Estimates for ideal, clean interfaces

According to ML-predicted r2SCAN+rVV10, niobium(110) on a scandium niobate (010) substrate (remark: this method failed a lab check: work of separation) has an interfacial work of separation of 2.13 J m-2. At the ML-predicted r2SCAN+rVV10 level, hexagonal niobium nitride (10-11) on a titanium diantimonide (110) substrate shows an interfacial work of separation of 2.55 J m-2.